Estimated by a model fitted to DFT

{"formula": "bixbyite In2O3", "case": "single As atom replacing In immediately neighbouring one Ti atom in place of a host In atom", "xc": "surrogate HSE06", "fixed-charge binding energy for As_In(0) + Ti_In(+1) → As_In–Ti_In(+1) [eV]": 0.24}
{"formula": "h-BN", "sg": "P63/mmc", "case": "Ga on the B sublattice adjacent to a single P atom replacing B", "xc": "ML-HSE06", "neutral-state association energy [eV]": 0.68}